These calculated values have been blurred a little, so none is exact.

System: Nb on Ti's site in rutile TiO2 (P42/mnm) (remark: sensitive to the host's soft mode); functional: approximate HSE06 hybrid DFT; transition level above valence band (+1/0): about 3.6 eV.
In the case of Sn incorporated on the Hf sublattice paired with In incorporated on the Hf sublattice (Sn_Hf–In_Hf) in monoclinic HfO2 (P2_1/c), the transition level above valence band (-1/-3) from approximate r2SCAN meta-GGA is about 4.3 eV.
For a substitutional Si atom paired with a substitutional S atom (Si_C–S_C) in diamond (C), the transition level above valence band (+2/+1) expected from approximate r2SCAN meta-GGA is 2.32 eV.
Next is Ta incorporated on the Zr sublattice paired with C incorporated on the O sublattice (Ta_Zr–C_O) in monoclinic ZrO2 (P2_1/c) (remark: at or just beyond a band edge in HSE06), where approximate HSE06 hybrid DFT puts the transition level above valence band (-1/-2) at 4.9 eV.
Applied to H in an interstitial position paired with N incorporated on the O sublattice (H_i–N_O) in β-Ga2O3 (C2/m) (remark: N_O–H_i(+5) may not be converged), approximate PBE0 gives the transition level above valence band (+5/+3) as 1.4 eV.
The approximate HSE06 hybrid DFT result for the transition level above valence band (+2/+1) of interstitial N paired with Sc incorporated on the Al sublattice (N_i–Sc_Al) in AlN is 0.6 eV.
Q: What is the approximate r2SCAN meta-GGA transition level above valence band (+2/0) for a vacant O site (Va_O) in InGaZnO4 (P2/m, compositionally ordered alloy)? A: about 1.20 eV.
Property: transition level above valence band (+1/-1); system: Zr incorporated on the La sublattice paired with Al incorporated on the La sublattice (Zr_La–Al_La) in hexagonal La2O3 (P-3m1); approximate PBE0 value: about 5.08 eV.
Evaluating the transition level above valence band (0/-2) for Ge incorporated on the Al sublattice paired with C incorporated on the N sublattice (Ge_Al–C_N) in AlN with approximate HSE06 hybrid DFT gives 5.52 eV.
Note on Zr incorporated on the Al sublattice paired with S incorporated on the N sublattice (Zr_Al–S_N) in AlN: transition level above valence band (0/-1) with approximate PBE0 is about 6.26 eV.
